Output of a DFT surrogate for possibly hypothetical materials (not first-principles results).

Compound & Symmetry & System & Method & Surface energy [J m⁻²] \\
\hline
Mg$_{2}$SnSb$_{2}$(0001) surface & P$\bar{3}$m1 & - & ML-r2SCAN+rVV10 & 0.46 \\
PbMnSe$_{2}$(102) surface & I$\bar{4}$2d & - & ML-r2SCAN & 0.30 \\
MnIr$_{3}$As$_{4}$(110) surface & P$\bar{4}$3m & - & ML-r2SCAN & 0.75 \\
Ba4Ag5Au2 & P2/m & (11-3) surface & ML-r2SCAN & 0.53 \\